Surrogate-model predictions

[ML-HSE06] Si2N2O [Cmc21], Ag_Si-W_Si complex: binding energy for Ag_Si(-2) + W_Si(0) → Ag_Si–W_Si(-2) = 1.76 eV
[ML-HSE06] zinc-blende BAs, La-on-B substitution and a single As vacancy on neighbouring sites: fixed-charge binding energy for La_B(0) + v_As(-1) → La_B–v_As(-1) = 2.51 eV
[ML-HSE06] α-quartz SiO2, single Fe interstitial and the P-on-Si substitution side by side: binding energy in the neutral charge state = 1.28 eV
[ML-HSE06] bixbyite In2O3 [Ia-3], Be on In's site next to P on In's site: complex binding energy, Be_In(-1) + P_In(+2) → Be_In–P_In(+1) = 1.21 eV
[estimated HSE06] β-Ga2O3, tin in place of one gallium atom beside substitutional nitrogen on the oxygen sublattice: binding energy for N_O(+1) + Sn_Ga(+1) → N_O–Sn_Ga(+2) = -0.52 eV
[surrogate HSE06] alpha-GaN, pair made of O at the N position and vanadium in an interstitial position: Eb ((O_{N}–vanadium_{i})^× from O_{N}^• + vanadium_{i}^× + e⁻, energy cost of separating the pair) = 0.47 eV
[surrogate HSE06] cubic ZnTe, nearest-neighbor pair of a H_i interstitial and Mo substituting for Zn: charge-conserving binding energy for Mo_Zn(+1) + H_i(+1) → Mo_Zn–H_i(+2) = -0.18 eV
[ML-predicted HSE06] α-Al2O3 [R-3c], nearest-neighbor pair of substitutional Y on the Al sublattice and Sr at an Al site: stabilization energy of the pair in Sr_Al(-1) + Y_Al(0) → Sr_Al–Y_Al(-1) = 0.14 eV
[ML-HSE06] monoclinic ZrO2, Li at a site normally held by Zr directly beside interstitial H: binding energy (positive if they attract) (between neutral defects) = 4.95 eV
[surrogate HSE06] rutile GeO2 [P42/mnm], Hf_Ge-C_i complex: binding energy (positive if they attract) (Hf_Ge(0) + C_i(0) → Hf_Ge–C_i(0)) = 0.47 eV
[ML-estimated HSE06] beta-SiC, first-neighbour pair formed by Ag substituting for Si and Sc at a site normally held by Si: binding energy of the -3 complex = -0.63 eV
[ML-estimated HSE06] rutile SnO2, single Sn interstitial next to one Ag atom in place of a host Sn atom: pair binding energy for a Fermi level at mid-gap = 4.42 eV
[ML-estimated HSE06] polar orthorhombic HfO2, complex of I on the O site and Lu substituting for Hf: binding energy (positive if they attract) (Fermi level at mid-gap) = 0.42 eV
[surrogate HSE06] SiGe, ordered as zinc blende (the real alloy is random), Se in place of one Ge atom paired with Se in place of one Ge atom: binding energy evaluated at the conduction band's bottom = 0.74 eV
[ML-HSE06] rhombohedral LaAlO3, nearest-neighbor pair of substitutional Ta on the La sublattice and Sr substituting for La: binding energy with the Fermi level at mid-gap = 0.39 eV
[ML-HSE06] wurtzite AlN [P63mc], As atom occupying a N site next to Li in place of one Al atom: binding energy of the complex formed via As_N(+2) + Li_Al(+1) → As_N–Li_Al(+3) = 5.17 eV
[ML-predicted HSE06] 3C-GaP, substitutional oxygen on the phosphorus sublattice next to interstitial fluorine: equilibrium binding energy at the conduction band's bottom = 0.43 eV
[surrogate HSE06] diamond (C), nearest-neighbour pair of the Ti-on-C substitution and one O atom in place of a host C atom: complex binding energy for total charge +1 = 3.27 eV
[ML-estimated HSE06] zinc-blende AlAs, nearest-neighbour configuration of the Fe interstitial and a vacant Al site: association energy for v_Al(-1) + Fe_i(+1) → v_Al–Fe_i(0) = 1.82 eV
[ML-estimated HSE06] bulk hexagonal BN, I-on-N substitution as a nearest neighbour of the C_N substitutional defect: binding energy (positive if they attract) (C_N(-1) + I_N(+2) → C_N–I_N(+1)) = 2.29 eV
[ML-HSE06] wurtzite BeO, complex of a lithium atom occupying a beryllium site and a sodium atom at an interstitial site: energy lowering upon pairing, Li_Be(-1) + Na_i(-1) → Li_Be–Na_i(-2) = -0.15 eV
[ML-hybrid DFT (HSE06)] diamond cubic Si [Fd-3m], P on Si's site next to interstitial vanadium (V, which isn't a vacancy): binding energy (positive if they attract) (P_Si(+1) + vanadium_i(0) → P_Si–vanadium_i(+1)) = 0.19 eV
[ML-predicted HSE06] bixbyite Y2O3, As_O-P_Y complex: fixed-charge binding energy (q = -1) = 1.74 eV
[ML-HSE06] anatase TiO2, complex of tellurium at an oxygen site and an extra, interstitial hydrogen atom: pair binding energy for a Fermi level at the conduction band's bottom = 0.14 eV
[estimated HSE06] molybdenite (MoS2) [P63/mmc], complex of substitutional Sc on the Mo sublattice and a Sc atom occupying a Mo site: complex binding energy, Sc_Mo(-2) + Sc_Mo(-2) → Sc_Mo–Sc_Mo(-4) = -1.48 eV
[ML-HSE06] bixbyite Sc2O3, single Cu interstitial and an extra H atom between lattice sites side by side: binding energy (positive if they attract) (Cu_i(+1) + H_i(-1) → Cu_i–H_i(0)) = 0.76 eV
[ML-HSE06] tetragonal SrTiO3 [I4/mcm], complex of nitrogen on the oxygen site and a W_Ti substitution: charge-conserving binding energy for N_O(+2) + W_Ti(+2) → N_O–W_Ti(+4) = -0.02 eV
[ML-predicted HSE06] HfZrO4 [Pc], Hf_Zr-Sc_Zr complex, an ordered alloy: binding energy (positive if they attract) (Fermi level at mid-gap) = 0.03 eV
[surrogate HSE06] B4 ZnO, Ba at a Zn site paired with a K_i interstitial: energy lowering upon pairing, Ba_Zn(0) + K_i(+1) → Ba_Zn–K_i(+1) = 0.1 eV
[ML-predicted HSE06] litharge-type SnO, N on O's site next to W on Sn's site: binding energy (positive if they attract) (N_O(-1) + W_Sn(+2) → N_O–W_Sn(+1)) = 0.83 eV
[estimated HSE06] fluorite CaF2, interstitial carbon beside zirconium in place of one calcium atom: binding energy of the complex formed via Zr_Ca(-1) + C_i(-1) → Zr_Ca–C_i(-2) = 1.09 eV
[ML-HSE06] zinc-blende InP [F-43m], Sr in place of one In atom beside Ga substituting for P: complex binding energy with E_F at the valence band's top = 1.54 eV